ML estimates for known or invented materials (not calculations):

With ML-DFT-r2SCAN, we obtain for MgBe2O3 in P-3m1 (for T = 300 K) a lattice contribution to thermal conductivity in the isotopically pure limit of 39 W m-1 K-1.
With ML-r2SCAN+rVV10, we obtain for Mg13Se7S6 in R-3m (for T = 300 K) a lattice contribution to thermal conductivity in the isotopically pure limit of 4.2 W m-1 K-1.
With ML-r2SCAN+rVV10, we obtain for AuAlGeSe4 in I-4 (for T = 300 K) a lattice contribution to thermal conductivity in the isotopically pure limit of 0.94 W m-1 K-1.
Calculations on Mg4SnSi in R-3m (for T = 300 K) with ML-DFT-r2SCAN yield a lattice contribution to thermal conductivity in the isotopically pure limit of 5.9 W m-1 K-1.
With ML-r2SCAN+rVV10, we obtain for Ga3AsS3 in R3m (temperature: 300) an isotopically pure average lattice thermal conductivity at 300 K (r2SCAN, BTE) of 14.0 W m-1 K-1.
With ML-r2SCAN+rVV10, we obtain for ScTeI in Pmmn an isotopically pure average lattice thermal conductivity at 300 K (r2SCAN, BTE) of 3.3 W m-1 K-1.
With ML-r2SCAN+U, we obtain for MnFe2TcO6 in R3 (for T = 300 K) a lattice contribution to thermal conductivity in the isotopically pure limit of 7.9 W m-1 K-1.
Calculations on CsRbCr2P4S14 in P-1 with ML-DFT-r2SCAN yield an isotopically pure average lattice thermal conductivity at 300 K (r2SCAN, BTE) of 0.70 W m-1 K-1.
With ML-r2SCAN+U, we obtain for SrCoO2 in P3_121 (for T = 300 K) a lattice contribution to thermal conductivity in the isotopically pure limit of 2.59 W m-1 K-1.
Calculations on Ca5YbTcSn2O13 in P3m1 (for T = 300 K) with ML-DFT-r2SCAN yield a lattice contribution to thermal conductivity in the isotopically pure limit of 3.18 W m-1 K-1.
With ML-r2SCAN+rVV10, we obtain for Tl3La2AcSe6 in C2/m (for T = 300 K) a lattice contribution to thermal conductivity in the isotopically pure limit of 0.87 W m-1 K-1.
Calculations on ScMg2VN4 in Pmn21 (at 300 K) with ML-DFT-r2SCAN yield a lattice contribution to thermal conductivity in the isotopically pure limit of 27.9 W m-1 K-1.
With ML-r2SCAN+U, we obtain for Mn(HF2)2 in Fddd (for T = 300 K) a lattice contribution to thermal conductivity in the isotopically pure limit of 2.24 W m-1 K-1.
With ML-DFT-r2SCAN, we obtain for SrZnSe2 in P-4m2 an isotopically pure average lattice thermal conductivity at 300 K (r2SCAN, BTE) of 1.95 W m-1 K-1.
With ML-DFT-r2SCAN, we obtain for Al9InGa2P12 in C2/c (temperature: 300) an isotopically pure average lattice thermal conductivity at 300 K (r2SCAN, BTE) of 26.5 W m-1 K-1.
With ML-DFT-r2SCAN, we obtain for Ba4HfZrSn2O12 in P4mm (at 300 K) a lattice contribution to thermal conductivity in the isotopically pure limit of 6.8 W m-1 K-1.
Calculations on InAl2As3 in I-4m2 (temperature: 300) with ML-r2SCAN+rVV10 yield an isotopically pure average lattice thermal conductivity at 300 K (r2SCAN, BTE) of 24.1 W m-1 K-1.
With ML-r2SCAN+rVV10, we obtain for CuInSeS in I2_12_12_1 an isotopically pure average lattice thermal conductivity at 300 K (r2SCAN, BTE) of 6.3 W m-1 K-1.
With ML-DFT-r2SCAN, we obtain for Zr4O5N2 in I4cm (for T = 300 K) a lattice contribution to thermal conductivity in the isotopically pure limit of 6.4 W m-1 K-1.
With ML-DFT-r2SCAN, we obtain for Hf(CN2)2 in Pnnm an isotopically pure average lattice thermal conductivity at 300 K (r2SCAN, BTE) of 2.25 W m-1 K-1.
With ML-DFT-r2SCAN, we obtain for Gd2CuSi2P13 in P2_1 an isotopically pure average lattice thermal conductivity at 300 K (r2SCAN, BTE) of 3.07 W m-1 K-1.
Calculations on MgBe8ZnS10 in Ccc2 (for T = 300 K) with ML-DFT-r2SCAN yield a lattice contribution to thermal conductivity in the isotopically pure limit of 24.8 W m-1 K-1.
With ML-DFT-r2SCAN, we obtain for LaCuMg2S4 in Cmcm an isotopically pure average lattice thermal conductivity at 300 K (r2SCAN, BTE) of 2.13 W m-1 K-1.
Calculations on C11H14N4O5 in R-3 (for T = 300 K) with ML-DFT-r2SCAN yield a lattice contribution to thermal conductivity in the isotopically pure limit of 1.36 W m-1 K-1.
Calculations on ZnBe4Te4Se in R3m (temperature: 300) with ML-DFT-r2SCAN yield an isotopically pure average lattice thermal conductivity at 300 K (r2SCAN, BTE) of 36 W m-1 K-1.
With ML-r2SCAN+rVV10, we obtain for SrNiN3 in C2/m (for T = 300 K) a lattice contribution to thermal conductivity in the isotopically pure limit of 2.18 W m-1 K-1.
With ML-r2SCAN+rVV10, we obtain for Rb2Al6HC4N7O4 in Cm an isotopically pure average lattice thermal conductivity at 300 K (r2SCAN, BTE) of 4.8 W m-1 K-1.
With ML-DFT-r2SCAN, we obtain for YMgZnAlSe5 in P3m1 (temperature: 300) an isotopically pure average lattice thermal conductivity at 300 K (r2SCAN, BTE) of 5.9 W m-1 K-1.
Calculations on CaTiWO6 in P312 (for T = 300 K) with ML-DFT-r2SCAN yield a lattice contribution to thermal conductivity in the isotopically pure limit of 3.7 W m-1 K-1.
Calculations on Cu2MgSnTe3S in Cm (at 300 K) with ML-r2SCAN+rVV10 yield a lattice contribution to thermal conductivity in the isotopically pure limit of 4.8 W m-1 K-1.
With ML-DFT-r2SCAN, we obtain for La2O2(O2) in Amm2 an isotopically pure average lattice thermal conductivity at 300 K (r2SCAN, BTE) of 6.2 W m-1 K-1.
With ML-r2SCAN+rVV10, we obtain for Cs2ThSnTe4 in P222_1 an isotopically pure average lattice thermal conductivity at 300 K (r2SCAN, BTE) of 0.49 W m-1 K-1.